Estimated by a model fitted to DFT

compound	symmetry	case	functional	remark	result
monoclinic HfO2	P21/c	nearest-neighbour pair of Sn substituting for Hf and N occupying one O site	ML-HSE06	shallow levels aren't counted	E(+4/+3) − E_VBM 1.08 eV
alpha-Al2O3	R-3c	In occupying one Al site immediately neighbouring the Ti-on-Al substitution	surrogate HSE06	-	energy released by the reaction In_Al(0) + Ti_Al(+1) → In_Al–Ti_Al(+1) 0.07 eV
zinc-blende GaSb	F-43m	C replacing a Ga atom next to substitutional Hf on the Ga sublattice	surrogate HSE06	shallow levels aren't counted	+2/0 level relative to the VBM 0.35 eV
monoclinic ZrO2	P21/c	nearest-neighbor pair of an O vacancy and a vacancy on the O site	ML-predicted HSE06	shallow levels aren't counted	transition level above valence band (+3/+2) 3.49 eV
h-BN	P63/mmc	Ge on B's site next to N on B's site	ML-predicted HSE06	shallow levels aren't counted	ε(-1/-2) referenced to the valence band edge 5.44 eV
β-Si3N4	-	P_Si substitution paired with Se replacing a N atom	surrogate HSE06	-	defect-pair binding energy for P_Si(+1) + Se_N(+1) → P_Si–Se_N(+2) -0.64 eV
rhombohedral LaAlO3	R-3c	complex of one Zr atom in place of a host La atom and P occupying one La site at nearest-neighbour separation	ML-predicted HSE06	-	charge-conserving binding energy for P_La(-3) + Zr_La(0) → P_La–Zr_La(-3) 0.75 eV
3C-SiC	-	Cl_C-V_Si complex	ML-HSE06	-	stabilization energy of the pair in Cl_C(+1) + v_Si(-1) → Cl_C–v_Si(0) 5.05 eV
α-quartz SiO2	-	Be substituting for Si in the first coordination shell of a single P atom replacing Si	estimated HSE06	-	binding energy of the neutral pair 5.9 eV
diamond cubic Si	Fd-3m	substitutional P on the Si sublattice paired with substitutional Pd on the Si sublattice	surrogate HSE06	-	binding energy (positive if they attract) (P_Si(+1) + Pd_Si(0) → P_Si–Pd_Si(+1)) 0.54 eV
hexagonal La2O3	P-3m1	nearest-neighbor pair of an extra, interstitial potassium atom and lanthanum replacing an oxygen atom	ML-estimated HSE06	-	binding energy of the pair in charge state +4 -0.16 eV
β-Ga2O3	-	K-on-Ga substitution immediately neighbouring the Cl_O substitutional defect	surrogate HSE06	shallow levels aren't counted	(+2/+1) level measured from the valence band maximum 0.37 eV
zinc-blende InP	-	V_P vacancy next to a Mn_i interstitial	ML-estimated HSE06	-	pair binding energy for a Fermi level at mid-gap 1.02 eV
rutile GeO2	P42/mnm	F_O-Ni_i complex	ML-estimated HSE06	shallow levels aren't counted	E(+3/+2) − E_VBM 1.41 eV
B4 ZnO	-	nearest-neighbor pair of Ta at a Zn site and Mn at a Zn site	surrogate HSE06	-	binding energy with pair and constituents neutral 0.03 eV
wurtzite AlN	P63mc	complex of substitutional germanium on the aluminum sublattice and interstitial manganese	ML-estimated HSE06	-	E_B (neutral) 1.12 eV
HfZrO4	Pc	Ti_Zr-Cr_i pair, an ordered alloy	estimated HSE06	shallow levels aren't counted	ε(-1/-2) − E_V 4.94 eV
wurtzite GaN	P63mc	Cd on Ga's site next to Hf on Ga's site	ML-predicted HSE06	-	binding energy for Cd_Ga(0) + Hf_Ga(+1) → Cd_Ga–Hf_Ga(+1) 0.17 eV